# Approximate values from a learned model (not simulated directly)

MgGeO3(010) [C2/c]/YBO3(100) [Cmcm] was studied in ML-r2SCAN+rVV10 with HSE06 band edges, where its VBO (MgGeO3 − YBO3) equals -0.09 eV.